Compound, Symmetry, Functional, Electron DOS effective mass [m_0]
MgV2(PO4)2, C2/c, ML-r2SCAN+U, 0.70